Machine-learning estimates, not calculations

According to ML-estimated r²SCAN+rVV10, a hexagonal AuSn(10-11)/fcc Ac(111) junction has a work of separation of 2.48 J/m².
At the ML-estimated r²SCAN+rVV10 level, the Re(0001)/N-terminated tungsten carbide-structured TaN(10−12) interface (remark: this method has passed no lab check, and failed one on pairs that react) shows a work of separation of 3.14 J/m².
According to ML-estimated r²SCAN+rVV10, a monoclinic HfTe3(001)/orthorhombic Zr3AlN(001) junction has a work of separation of 1.99 J/m².
At the ML-estimated r²SCAN+rVV10 level, a hexagonal InGaO3(0001)/cubic CaO(100) junction shows a work of separation of 1.08 J/m².
According to ML-estimated r²SCAN+rVV10, a CsCl-type NdCd(111)/hexagonal Ta2GaC(0001) junction has a work of separation of 3.29 J/m².
At the ML-estimated r²SCAN+rVV10 level, a hexagonal Mg(10-11)/L12 VRh3(100) junction shows a work of separation of 3.25 J/m².
At the ML-estimated r²SCAN+rVV10 level, a tetragonal AgAlSe2(101)/cubic TiNiSn(110) junction shows a work of separation of 1.58 J/m².
According to ML-estimated r²SCAN+rVV10, the Os(0001)/KBr(110) interface (remark: this method failed a lab check: a work of adhesion's change between two substrates) has a work of separation of 0.54 J/m².
At the ML-estimated r²SCAN+rVV10 level, P63/mmc Tm(10-11) on P6222 CrSi2(10-10) (remark: this method failed a lab check: work of separation) shows a work of separation of 3.69 J/m².
According to ML-estimated r²SCAN+rVV10, a tetragonal ZrH2(101)/hexagonal Hf(0001) junction has a work of separation of 2.88 J/m².
According to ML-estimated r²SCAN+rVV10, a cubic Co2MnGa(110)/rhombohedral MoS2(0001) junction (remark: this method failed a lab check: work of separation) has a work of separation of 0.96 J/m².
According to ML-estimated r²SCAN+rVV10, a monoclinic Nb6C5(11-1)/hexagonal Ta3AlC2(0001) junction has a work of separation of 4.15 J/m².
At the ML-estimated r²SCAN+rVV10 level, Fd-3m Si(110) on I4/mmm Dy2O2Te(103) shows a work of separation of 1.44 J/m².
According to ML-estimated r²SCAN+rVV10, a tetragonal CuAl2(211)/TiSi2(010) (Cmcm) junction has a work of separation of 2.86 J/m².
At the ML-estimated r²SCAN+rVV10 level, a monoclinic Pb2O3(100)/orthorhombic Sr2Nb2O7(010) junction shows a work of separation of 0.96 J/m².
At the ML-estimated r²SCAN+rVV10 level, an orthorhombic CrB(111)/rhombohedral CdCN2(01-12) junction (remark: this method failed a lab check: work of separation) shows a work of separation of 0.96 J/m².
According to ML-estimated r²SCAN+rVV10, the Ag(001)/NbSi2(0001) interface (remark: this method has passed no lab check, and failed one on pairs that react) has a work of separation of 2.31 J/m².
At the ML-estimated r²SCAN+rVV10 level, a bcc Mo(110)/cubic Ag2O(110) junction (remark: this method failed a lab check: work of separation) shows a work of separation of 4.48 J/m².
At the ML-estimated r²SCAN+rVV10 level, I4/mmm VNi3(001) on C2/m ZnV2O6(10-1) (remark: this method failed a lab check: work of separation) shows a work of separation of 2.75 J/m².
According to ML-estimated r²SCAN+rVV10, a CrB-type NiB(010)/CsCl-type ThTe(110) junction has a work of separation of 2.25 J/m².
According to ML-estimated r²SCAN+rVV10, Ga(010) on MoC(10−10) (tungsten carbide structure) (remark: this method has passed no lab check, and failed one on pairs that react) has a work of separation of 2.68 J/m².
According to ML-estimated r²SCAN+rVV10, a cubic LaPt2(100)/hexagonal Ru(10-10) junction has a work of separation of 3.7 J/m².
At the ML-estimated r²SCAN+rVV10 level, a β′-NbRu(101)/tetragonal BaWO4(101) junction (remark: this method failed a lab check: work of separation) shows a work of separation of 1.04 J/m².
At the ML-estimated r²SCAN+rVV10 level, a tetragonal MoSi2(101)/tetragonal MgF2(100) junction (remark: this method failed a lab check: work of separation) shows a work of separation of 0.29 J/m².